Machine-learning estimates, not calculations

According to ML-estimated r²SCAN+rVV10, SbI3(01-12) with a CuAl2(110) overlayer (remark: this method failed a lab check: work of separation) has a W_sep of 0.8 J/m².

At the ML-estimated r²SCAN+rVV10 level, Y3Ge5(011) with a Nb2GaC(0001) overlayer shows a W_sep of 3.5 J/m².

At the ML-estimated r²SCAN+rVV10 level, Ir(100) with an Ag(100) overlayer shows a W_sep of 3.3 J/m².

At the ML-estimated r²SCAN+rVV10 level, tetragonal BaTiO3(100) with a NaTmS2(0001) overlayer shows a W_sep of 0.9 J/m².

At the ML-estimated r²SCAN+rVV10 level, trigonal GeO2(10-10) with a Ti2InN(0001) overlayer (remark: this method failed a lab check: work of separation) shows a W_sep of 4.5 J/m².

At the ML-estimated r²SCAN+rVV10 level, ThSe(100) with a ZrSi2(010) overlayer shows a W_sep of 2.3 J/m².

At the ML-estimated r²SCAN+rVV10 level, SiO2(100) (P4_12_12) with a Mo3Al2C(110) overlayer (remark: this method failed a lab check: work of separation) shows a W_sep of 2.9 J/m².

At the ML-estimated r²SCAN+rVV10 level, Al(111) with a Mo5Si3(101) overlayer shows a W_sep of 3.4 J/m².

According to ML-estimated r²SCAN+rVV10, P6/mmm CoSn(20-21) on R-3 Mo3Te4(10-11) has a W_sep of 1.1 J/m².

According to ML-estimated r²SCAN+rVV10, RbNdSe2(0001) with a Ta3N5(001) overlayer has a W_sep of 0.5 J/m².

At the ML-estimated r²SCAN+rVV10 level, PrMg(111) with a TiRe(111) overlayer shows a W_sep of 3.6 J/m².

At the ML-estimated r²SCAN+rVV10 level, SrBi2Ta2O9(110) with a BaPdS2(110) overlayer shows a W_sep of 0.9 J/m².

At the ML-estimated r²SCAN+rVV10 level, Co(0001) on LaB6(111) (calcium hexaboride structure) (remark: this method has passed no lab check, and failed one on pairs that react) shows a W_sep of 2.7 J/m².

According to ML-estimated r²SCAN+rVV10, AlSb(110) with a TiH2(112) overlayer (remark: this method failed a lab check: work of separation) has a W_sep of 1.3 J/m².

According to ML-estimated r²SCAN+rVV10, La2O2S(01-11) with an orthorhombic CsPbBr3(010) overlayer has a W_sep of 0.6 J/m².

According to ML-estimated r²SCAN+rVV10, Hf3Si2(100) with a Nb3Se4(11-20) overlayer has a W_sep of 2 J/m².